# Neural-network predictions for real and hypothetical materials

With ML-DFT (r2SCAN), we obtain for Ca3Be on amorphous ZrO2 (remark: a learned potential made the glass; this method failed a lab check) an effective work function (EWF) of 3.55 eV.
With ML-GW (G₀W₀@r2SCAN), we obtain for ordered BeTe0.75Se0.25 in P-4m2 a predicted band gap of 3.22 eV.